Surrogate-model predictions for materials that may not exist

When Cd30OTe23S6 (space group P1) is calculated with ML-HSEsol, the density ρ is 5.8 g/cm³.

When Sc$_{4}$MgAl (space group P4/mmm) is calculated with ML-DFT (r2SCAN), the density ρ is 2.8 g/cm³.

When Cu$_{2}$MgSiTeS$_{3}$ (space group Cm) is calculated with ML-hybrid DFT (HSE06), the density ρ is 4.0 g/cm³.

When SrRhSb (space group Pnma) is calculated with ML-r2SCAN+rVV10, the density ρ is 7.3 g/cm³.

When FeCrTe$_{5}$ (space group Pnnm) is calculated with ML-r2SCAN+rVV10, the density ρ is 6.7 g/cm³.

When SrPtAs$_{2}$Se$_{5}$ (space group P2$_{1}$/c) is calculated with ML-DFT (r2SCAN), the density ρ is 5.7 g/cm³.

We ran ML-r2SCAN+rVV10 on C$_{18}$H$_{8}$N$_{2}$ (space group P2$_{1}$/c) and found that its density ρ is 1.5 g/cm³.

When C$_{16}$H$_{22}$Br$_{2}$Hg$_{2}$ (space group P$\bar{1}$) is calculated with ML-r2SCAN+rVV10, the density ρ is 2.8 g/cm³.

We ran ML-DFT (r2SCAN) on BaMgSiO$_{4}$ (space group P2$_{1}$3) and found that its density ρ is 4.0 g/cm³.

We ran ML-DFT (r2SCAN) on CuSi (space group Immm) and found that its density ρ is 5.4 g/cm³.

When Cs$_{2}$LaReN$_{4}$ (space group Pc) is calculated with ML-DFT (r2SCAN), the density ρ is 5.8 g/cm³.

We ran ML-r2SCAN+rVV10 on Ra15Zr4ZnN14 (space group Fmmm) and found that its density ρ is 7.3 g/cm³.